Surrogate-model predictions

the Bi(0001)/Co-terminated CoSi(111) (FeSi structure) interface was studied in ML-predicted r²SCAN+rVV10 (remark: this method has passed no lab check, and failed one on pairs that react), where its interfacial cleavage energy equals 0.99 J/m².

Within ML-predicted r²SCAN+rVV10, the Ca(111)/Y-terminated YB2(11−21) (aluminium diboride structure) interface (remark: this method has passed no lab check, and failed one on pairs that react) is found to have an interfacial cleavage energy of 1.29 J/m².